Predictions of a model fitted to DFT for possibly hypothetical materials (not calculations).

ML-r2SCAN+rVV10 run on monoclinic BaTa2S6 in No. 12 finished: energy of formation = -1.42 eV per atom
ML-r²SCAN run on trigonal Rb2PtHg in No. 164 finished: predicted band gap = 0.00 eV
ML-r²SCAN run on Be15Al4O21 in Cm finished: bulk modulus = 216 GPa
ML-HSE06 + spin-orbit coupling run on GaSb0.5625As0.4375–AlSb0.75As0.25 heterointerface, (001) orientation, at the in-plane lattice constant of GaSb (remark: this method failed a lab check) finished: electron barrier from the first layer into the second = 0.71 eV
ML-r²SCAN run on YPdGa6 in C2/m finished: plasma frequency = 4.74 eV
ML-r2SCAN and r2SCAN+rVV10 run on Sb4Se3S3 in Pmc21 finished: static permittivity = 83
ML-r²SCAN run on SrThO3 in Pm-3m, (110) surface finished: ionization potential = 4.93 eV
ML-r²SCAN run on tetragonal Co2O(PO4) in No. 141 finished: energy of formation = -1.76 eV per atom
ML-r2SCAN+rVV10 run on amorphous GeTeS (atomic ratio Ge:Te:S = 6:64:30) (remark: a learned potential made the glass) finished: Young's modulus = 18.1 GPa
ML-r2SCAN with HSE06 band edges run on RuZn3/indium phosphide (001) Schottky junction (remark: this method failed a lab check) finished: electron barrier = 0.28 eV
an ML model of a dielectric-dependent hybrid + spin-orbit coupling run on La0.5Y0.5Al0.5Sc0.5O3–Ba0.5Ca0.5Sn0.25Ge0.75O3 heterointerface, (001) orientation, at the in-plane lattice constant of KTa0.75Sb0.25O3 (remark: this method failed a lab check) finished: hole barrier from the first layer into the second = 0.21 eV
ML-r2SCAN with HSE06's shift run on amorphous Sn–W–Zn–O (26.2 at.% Sn, 3.7 at.% W, 3.3 at.% Zn and 66.8 at.% O) (remark: a learned potential made the glass; this method failed a lab check) finished: predicted Tauc gap = 2.86 eV